Surrogate-model predictions

crystal, functional, remark, work of separation [J/m²]
Fm-3m Ca(100) on P63/mmc AlTi4N3(0001), surrogate r²SCAN+rVV10, -, 2.15
film of Al(100) on ScPt(111), surrogate r²SCAN+rVV10, -, 3.04
film of AgCl(100) on CoAsS(010), surrogate r²SCAN+rVV10, -, 0.91
Fm-3m VN(100) on Pnma SrSnO3(010), surrogate r²SCAN+rVV10, this method failed a lab check: work of separation, 2.29
film of MgH2(101) on BeAl2O4(100), surrogate r²SCAN+rVV10, -, 1.86
Pnnm CaCl2(100) on I-42d CuAlTe2(001), surrogate r²SCAN+rVV10, -, 0.13
film of MoB2(10-14) on Pd3Sn(100), surrogate r²SCAN+rVV10, -, 3.5
film of Sc(0001) on Ta2C(0001) (anti-CdI2 structure), surrogate r²SCAN+rVV10, "this method has passed no lab check, and failed one on pairs that react", 4.12